Within ML-DFT-r2SCAN, LiTiAs [P63/mmc] is found to have a Fermi velocity vF (rms) of 2.58 ×10⁵ m/s.
Within ML-DFT-r2SCAN, KLiAl2Mo4O16 [P-3m1, #164] (T/K = 300) is found to have a lattice heat diffusivity of 0.74 mm²/s.
Tl3WF7 [R3m, #160] was studied in ML-r²SCAN+U and HSE06, where its total infrared intensity equals 3183 km/mol.
Within ML-r²SCAN with HSE06 band edges, Nb3Sn on SiGe(110) (remark: this method failed a lab check) is found to have a p-type Schottky barrier of 0.46 eV.
Within ML-DFT-r2SCAN, Ca2Ni2Pd [R-3m] is found to have a D_calc of 5.04 g/cm^3.
K3BaCa2As3O12 [Pnma, #62] (T/K = 300) was studied in ML-DFT-r2SCAN, where its lattice component of thermal conductivity (κl) equals 0.84 W/m-K.
Within ML-DFT-r2SCAN, U3Fe4Ni2 [Pmm2, #25] is found to have a σ_abs/V for a small spherical nanoparticle in water at λ = 400–700 nm of 10.3 μm²/μm³.
Within ML-DFT-r2SCAN, Ba2MnS3 [Immm, #71] is found to have a D_calc of 4.22 g/cm^3.